However they are worded, all statements below give machine-learned estimates of the named method's results, not calculations or measurements. Some random noise has been added.

Method: ML-predicted HSE06; property: binding energy (separated minus paired, all defects neutral); structure: the first-neighbour pair formed by Zr at an interstitial site and the H interstitial in zinc-blende InP; value: 1.73 eV.
If ML-predicted HSE06 is used for an extra Hf atom between lattice sites immediately neighbouring the Zn-on-Ga substitution in wurtzite GaN (remark: all defects neutral), the resulting defect-defect binding energy is 4.19 eV.
The ML-predicted HSE06 result for the neutral-state binding energy of Ta at an interstitial site next to Se substituting for O in monoclinic ZrO2 is -0.08 eV.
Our ML-predicted HSE06 estimate of the binding energy (separated minus paired, all defects neutral) for a complex of one Pd atom in an interstitial position and a single Au interstitial at nearest-neighbour separation in Si is 1.1 eV.
Within the ML-predicted r2SCAN approximation, the interfacial segregation energy (energy at the preferred interface site, taking the semiconductor interior as zero) for a single B interstitial where Zn meets SiGe(001) (remark: an idealized interface) takes the value -3.2 eV.
The predicted defect-pair binding energy for a pair of adjacent defects in Si (Fd-3m) comprising the Cl_i defect and substitutional S on the Si site (remark: all defects neutral), using ML-predicted HSE06, is about 1.84 eV.
In the ML-predicted HSE06 description of substitutional Si on the Mo site and a single Hf adatom in adjacent positions in the monolayer MoS2 lattice, the binding energy (cost of moving the two defects far apart, all species neutral) is 3.1 eV.
The work of separation obtained with ML-predicted r2SCAN for the interface between Ir(111) and delafossite-type PtCoO2(01-12) containing 7.2e14 atoms/cm² of F (remark: not checked against measurements) is 0.0 J/m2.
The ML-predicted HSE06 result for the pair stabilization energy (energy saved by combining two neutral defects into a neutral complex) of an extra W atom between lattice sites and Sn substituting for B on neighbouring sites in bulk hexagonal BN is about 2.1 eV.
Our ML-predicted HSE06 estimate of the incremental interstitial binding energy for the vacancy-dopant cluster B3V in Ge (Fd-3m) with the Ti interstitial attached (remark: all defects neutral) is 4.3 eV.
The ML-predicted HSE06 interstitial-to-cluster binding energy for the complex formed when one Mn atom in an interstitial position joins a complex of one vacancy and three Sn on adjoining lattice sites in germanium (remark: all defects neutral) is 2.20 eV.
With exchange and correlation described by ML-predicted r2SCAN+rVV10, the film-substrate work of separation (including relaxation, with the impurity remaining on the surface where it is more stable) for Ni(111) on rock salt-type VN(110) with H at a dose of 1.0e15 cm^-2 trapped beneath the film (remark: this method has passed no lab check, and failed one on pairs that react) is 2.3 J/m2.
Here the segregation energy per dopant atom for an interface between Ti2N and SiGe(001) containing Zn occupying one Si site (remark: an idealized interface) is given by ML-predicted r2SCAN as about -1.7 eV.
For a system consisting of a pair of adjacent defects in HfZrO4 (Pc) comprising Ga at a site normally held by Zr and the Au-on-Hf substitution (remark: all defects neutral), the ML-predicted HSE06 binding energy is about 0.2 eV.
In the ML-predicted HSE06 description of one Y atom in place of a host Si atom and a single O interstitial on neighbouring sites in SiGe, ordered as zinc blende (the real alloy is random), the binding energy (energy released when two neutral defects form a neutral pair) is 1.2 eV.
For an extra F atom between lattice sites next to one Na atom in an interstitial position in SiGe, ordered as zinc blende (the real alloy is random), we find the ML-predicted HSE06 binding energy (neutral pair relative to its separate neutral parts, positive if bound) to be 1.09 eV.
Evaluating the complex binding energy (sum of the two neutral formation energies minus that of the neutral pair) for SiGe, ordered as zinc blende (the real alloy is random) with the Al-on-Ge substitution sitting right next to F at an interstitial site with ML-predicted HSE06 gives 1.3 eV.
The ML-predicted r2SCAN functional places the interfacial dopant segregation energy for the S_i defect at the Ge(110) face beneath a layer of NiSi (remark: an idealized interface) at -1.91 eV.
